Surrogate-model predictions for possibly hypothetical materials

Task: estimate the ML-DFT-r2SCAN result for the Zr3Si2/AlAs (001) interface.
Answer: interfacial energy 0.55 J m-2

Task: estimate the ML-DFT-r2SCAN result for the PdSn/BAs (110) interface.
Answer: interfacial energy 1.39 J m-2

Q: What does ML-DFT-r2SCAN give for the Hf2Ni/Ge (110) interface?
A: The interfacial energy is -0.02 J m-2.

Task: estimate the ML-DFT-r2SCAN result for the Hf2Au/InGaP2 (110) interface.
Answer: interfacial energy -0.04 J m-2

Task: estimate the ML-DFT-r2SCAN result for AuCu3 on InAs(001).
Answer: interfacial energy 0.84 J m-2

Q: What does ML-DFT-r2SCAN give for ScSb on InGaP2(001)?
A: The interfacial energy is 0.04 J m-2.

Task: estimate the ML-DFT-r2SCAN result for Zr5Si3 on ZnO(0001).
Answer: interfacial energy -2.87 J m-2

Q: What does ML-DFT-r2SCAN give for the Ag3In/GaN (0001) interface?
A: The interfacial energy is 1.33 J m-2.

Q: What does ML-DFT-r2SCAN give for the NbIr/ZnTe (110) interface?
A: The interfacial energy is 1.18 J m-2.

Q: What does ML-DFT-r2SCAN give for HfIr3 on F-terminated diamond(110)?
A: The interfacial energy is -2.58 J m-2.

Q: What does ML-DFT-r2SCAN give for the ZrMo2/AlGaN2 (10-10) interface?
A: The interfacial energy is 0.49 J m-2.

Q: What does ML-DFT-r2SCAN give for the ScP/4H-SiC (0001) interface?
A: The interfacial energy is 2.00 J m-2.

Task: estimate the ML-DFT-r2SCAN result for the Cr/AlGaN2 (0001) interface.
Answer: interfacial energy 1.81 J m-2

Task: estimate the ML-DFT-r2SCAN result for the RhSn2/InAlAs2 (001) interface.
Answer: interfacial energy 0.87 J m-2

Q: What does ML-DFT-r2SCAN give for α-FeSi2 on 3C-SiC(001)?
A: The interfacial energy is 2.02 J m-2.

Task: estimate the ML-DFT-r2SCAN result for the TaRh3/O-terminated diamond (111) interface.
Answer: interfacial energy -2.75 J m-2